Properties predicted by machine learning for known or invented materials.

Calculations on SiAs (Pbam) (temperature: 300) with ML-r2SCAN meta-GGA yield an isotope-pure κph at room temperature, averaged over directions (BTE, r2SCAN) of 27.9 W/mK.
Calculations on Ge9Sb4C6S12 (Cc) (temperature: 300) with ML-r2SCAN+D4 yield an isotope-pure κph at room temperature, averaged over directions (BTE, r2SCAN) of 1.62 W/mK.
With ML-r2SCAN meta-GGA, we obtain for Sr3TbRhO6 (R-3c) (at 300 K) a κ_lat without phonon-isotope scattering of 5.3 W/mK.
Calculations on KNaUBr6 (P-31c) (at 300 K) with ML-r2SCAN+rVV10 yield a κ_lat without phonon-isotope scattering of 0.50 W/mK.